Rough figures, taken from calculations and perturbed at random

approximate HSE06 run on monoclinic ZrO2, Ca on Zr's site next to Si on Zr's site (remark: the host may rearrange around Ca_Zr–Si_Zr(0); the host may rearrange around Ca_Zr(0)) finished: charge-neutral pair binding energy = 1.14 eV
approximate HSE06 run on crystalline InGaZnO4, with Ga and Zn ordered in rows, nearest-neighbor pair of Sn in place of one In atom and a F atom occupying an O site finished: binding energy with pair and constituents neutral = -0.35 eV
approximate HSE06 run on 4H-SiC, nearest-neighbor pair of a H atom at an interstitial site and O on the C site finished: binding energy for O_C(+2) + H_i(+1) → O_C–H_i(+3) = -0.31 eV
approximate HSE06 run on monoclinic HfO2, Mg on Hf's site next to W on Hf's site finished: energy lowering upon pairing, Mg_Hf(-2) + W_Hf(+1) → Mg_Hf–W_Hf(-1) = 0.71 eV
approximate HSE06 run on α-quartz SiO2, B on Si's site next to Mg on Si's site (remark: the host may rearrange around B_Si–Mg_Si(+2); the host may rearrange around Mg_Si(+1); a lower state of Mg_Si(+1) may be missing) finished: complex binding energy, B_Si(+1) + Mg_Si(+1) → B_Si–Mg_Si(+2) = 1.4 eV
approximate HSE06 run on 2H-AlN, Ga on Al's site next to a vacancy of N finished: fixed-charge binding energy (q = +1) = 0.97 eV
approximate HSE06 run on diamond cubic Si (space group Fd-3m), Fe interstitial directly beside Ga substituting for Si finished: energy lowering upon pairing, Ga_Si(-1) + Fe_i(+1) + h⁺ → Ga_Si–Fe_i(+1) = 0.95 eV
approximate HSE06 run on bixbyite In2O3, C on O's site next to Mg on In's site (remark: C_O–Mg_In(+3) has rearranged away from the named sites) finished: binding energy at E_F = the conduction band's bottom = 1.35 eV
approximate HSE06 run on α-Al2O3, nearest-neighbor pair of N on the O site and Hf replacing an Al atom finished: charge-neutral pair binding energy = 4.95 eV